Estimates only: a machine-learned model predicted what each named method would give, and no value below is a calculation or measurement. Some random noise has been added.

The value we adopt for the surrogate HSE06 binding energy Eb for neutral defects (> 0 is attractive) of S on O's site next to interstitial Sc in theta-Al2O3 (C2/m) is -1.2 eV.
In surrogate HSE06, the E_bind (neutral pair from neutral constituents, energy cost of separating the pair) associated with Cl on O's site next to Te on O's site in wurtzite BeO (P63mc) is about -0.3 eV.
System: the defect in elemental silicon-I made by adding one hydrogen atom in an interstitial position to a dopant-vacancy complex of composition C2V; functional: surrogate HSE06; trap binding energy (last interstitial only, all species neutral, positive if trapped): 3.2 eV.
Going by surrogate r2SCAN, the relaxed work of separation (impurity left on the energetically preferred surface) for NbN (110) covered first with 1/3 ML of chlorine and then with W (110) (remark: not checked against measurements) should be 0.70 J m⁻².
For the trap binding energy (last interstitial only, all species neutral, positive if trapped) of interstitial hydrogen trapped by a vacancy with one Bi on neighbouring lattice sites in diamond cubic Si, surrogate HSE06 yields 2.5 eV.
